| Formula | Space group | Case | Theory | Remark | Result |
|---|---|---|---|---|---|
| orthorhombic Cs3LiMg2Si10 | Immm, orthorhombic | - | ML-PBEsol | - | predicted energy gap 0.7 eV |
| triclinic K5Na10Nb2VO15 | P1, triclinic | Vac_Nb, at the allowed chemical potentials that minimize its formation energy | ML-r2SCAN with HSE06 band edges | further charges may be stable | formation energy with the Fermi level at midgap 3.2 eV |
| triclinic C9H11BrN2O3 | P-1, triclinic | - | ML-HSE06, on the structure from r2SCAN+rVV10 | - | high-frequency dielectric constant (HSE06) 2.9 |
| MgV3O8 | P21/c | - | ML-r2SCAN+U | without LO-TO splitting | top zone-centre optical mode 1014 1/cm |
| orthorhombic YH2F | Aem2, orthorhombic | - | ML-r2SCAN+rVV10 | without LO-TO splitting | top zone-centre optical mode 1354 1/cm |
| tetragonal SrFeO2 | P-42_1m, tetragonal | at a temperature of 300 K | ML-r2SCAN+U | - | monoisotopic lattice thermal conductivity 6 W m-1 K-1 |
| Ir(111) on top of SrMoO4(001) | - | - | ML-r2SCAN+rVV10 with HSE06 band edges | - | electron Schottky barrier 1.4 eV |
| V2C on β-Ga2O3(100) | - | - | ML-r2SCAN | - | interfacial energy γ 0.4 J/m^2 |
| TiO2(100) [P4_2/mnm]/monoclinic ZnSiO3(110) heterointerface | - | - | ML-r2SCAN+rVV10 with HSE06 band edges | - | valence-band offset (film minus the substrate) 0.8 eV |
| Be4B/Ge(001) | - | - | ML-r2SCAN with HSE06 band edges | this method failed a lab check | electron Schottky barrier 0.5 eV |
| I-42d AgGaS2(101) on Fm-3m Rb2O(110), fit 3 | - | - | ML-r2SCAN+rVV10 with HSE06 band edges | - | valence-band offset (film minus the substrate) -0.9 eV |
| Bi0.5Y0.5ScO3/Sr0.5Ca0.5Sn0.25Ti0.75O3 heterojunction on a (001) PbHf0.5Ge0.5O3 substrate | - | - | an ML model of a dielectric-dependent hybrid with spin–orbit coupling | this method failed a lab check | valence-band offset (first layer minus the second layer) 1.0 eV |
| hexagonal NbN(10-12)/α-Co2Si(001) | - | - | ML-r2SCAN+rVV10 | this method failed a lab check | separation work 4.3 J/m^2 |
| zincospiroffite (Zn2Te3O8) | - | (11-1) surface | ML-r2SCAN | - | ionisation energy 6.4 eV |
| trigonal Ac2O2(CN2) | P-3m1, trigonal | - | ML-r2SCAN | - | static dielectric constant 11 |
| orthorhombic MgCoRu | Imma, orthorhombic | - | ML-revTPSS | - | predicted energy gap 0.0 eV |
| Li2SiSe3 | P-1 | Se on Si's site | ML-r2SCAN+rVV10 with HSE06 band edges | further charges may be stable | (+/0) charge transition level above the VBM 0.7 eV |
| hexagonal TiNb3Co8 | P6/mmm, hexagonal | - | ML-r2SCAN, quasi-harmonic to first order | - | mean linear thermal expansion coefficient at room temperature from r2SCAN 9 10⁻⁶/K |
| tetragonal ZnIn2SiN4 | I-4, tetragonal | - | ML-r2SCAN | - | predicted energy gap 1.3 eV |
| Dy6MgGa2Sb2O10 | P1 | - | ML-r2SCAN | - | clamped-ion dielectric permittivity ε(∞) 6.8 |
| amorphous silicon boron oxynitride (B/(Si+B) = 0.23, N/(N+O) = 0.1) | - | - | ML-r2SCAN+rVV10 | a learned potential made the glass | mass density (ρ) 2.2 g cm⁻³ |
| tetragonal BaGd2CuO5 | P4/mbm, tetragonal | - | ML-r2SCAN | without LO-TO splitting | top zone-centre optical mode 648 1/cm |
| orthorhombic Cu6In5(201) surface | Cmmm, orthorhombic | - | ML-r2SCAN | - | surface formation energy 0.8 J/m^2 |
| P-3m1 SnSe2(0001) on Pmc21 ScAlN2(010) [wurtzite (10-10)] | - | - | ML-r2SCAN+rVV10 with HSE06 band edges | - | valence-band offset (film minus the substrate) -0.2 eV |